## ScSeCl [Pmmn], Cr on Sc's site
an ML model of the study of a defect (r²SCAN+rVV10, against HSE06's band edges) results
remark: further charges may be stable
ΔH_f of the defect at E_F = E_VBM + E_g/2 in its most favorable growth limit: 0.37 eV

## CuBS2(110) contacted by gold(111)
ML-r²SCAN+rVV10 with HSE06 band edges results
remark: this method failed a lab check
electron barrier height: 1.47 eV

## SrTi0.75Sn0.25O3/Ag0.5Na0.5SbO3 interface, (001) orientation, at the in-plane lattice constant of SrTiO3
an ML model of a dielectric-dependent hybrid+SOC results
remark: this method failed a lab check
CBM of Na0.5Ag0.5SbO3 relative to SrSn0.25Ti0.75O3: -1.73 eV

## SnGeTe2 [R3m, #160], Ga_Ge center
ML-r²SCAN+rVV10 with HSE06 band edges results
remark: further charges may be stable
(0/−1) acceptor level above the valence band: 0.00 eV

## CuN on amorphous ZrO2
ML-r2SCAN results
remark: a learned potential made the glass; this method failed a lab check
effective work function of the metal on the dielectric: 4.23 eV

## Ti6Zn7 [R-3m, #166], V_Ti^0 center, Ti-rich chemical potentials
ML-r2SCAN results
defect formation energy: 2.04 eV

## AlGaSb2(110)/Pd3Sn interface
ML-r²SCAN with HSE06 band edges results
remark: this method failed a lab check
electron barrier height: 0.45 eV

## F-43m ZnTe(110) on Fm-3m K2O(110)
ML-r²SCAN+rVV10 results
remark: this method failed a lab check
interfacial work of separation: 1.02 J/m^2

## Sr2CrPaS6 [P21/c, #14], S_Cr center
ML-r²SCAN with HSE06 band edges results
remark: further charges may be stable
(0/−1) acceptor level above the valence band: 1.25 eV

## SmHgPd3Pt6W4 [Cm, #8]
ML-r2SCAN results
G-modulus: 79 GPa

## Zr2PdO2 [P4/mbm]
ML-r2SCAN results
predicted E_gap: 0.00 eV

## a-Si-Ta-O (cation ratio Si:Ta = 60:40)
an ML model of a learned potential results
density: 4.07 g/cm³